Surrogate-model predictions

Mg2Si(110) with an YPtSb(100) overlayer by ML-estimated r2SCAN+rVV10 → interfacial work of separation 1.47 J m⁻²
FeAl6(001) with a Dy(10-10) overlayer by ML-estimated r2SCAN+rVV10 → interfacial work of separation 2.94 J m⁻²
P6/mmm YB2(11-20) on C2/m TaAs2(20-1) by ML-estimated r2SCAN+rVV10 → interfacial work of separation 2.26 J m⁻²
P4/mmm FePd(101) on I4/mmm TiGa3(001) by ML-estimated r2SCAN+rVV10 → interfacial work of separation 3.44 J m⁻²
Pa-3 MgSe2(100) on F-43m InSb(100) by ML-estimated r2SCAN+rVV10 → interfacial work of separation 0.69 J m⁻²
P63/mmc Hf(10-11) on P63/mmc Sr(10-10) by ML-estimated r2SCAN+rVV10 → interfacial work of separation 1.71 J m⁻²
OsO2(101) covered by Mg(0001) by ML-estimated r2SCAN+rVV10 (remark: this method has passed no lab check, and failed one on pairs that react) → interfacial work of separation 2.83 J m⁻²
Fm-3m TbTe(100) on P-3m1 Zr5Te6(10-11) by ML-estimated r2SCAN+rVV10 → interfacial work of separation 0.56 J m⁻²
Ca3BiN(110) with a V2C(010) overlayer by ML-estimated r2SCAN+rVV10 (remark: this method failed a lab check: work of separation) → interfacial work of separation 1.55 J m⁻²
Fm-3m ScSb(100) on Pna21 MgGeN2(100) by ML-estimated r2SCAN+rVV10 (remark: this method failed a lab check: work of separation) → interfacial work of separation 1.37 J m⁻²
K2Se3(110) with a Na2S(110) overlayer by ML-estimated r2SCAN+rVV10 → interfacial work of separation 0.39 J m⁻²
RbNdSe2(10-14) with a Li2Te(110) overlayer by ML-estimated r2SCAN+rVV10 → interfacial work of separation 0.46 J m⁻²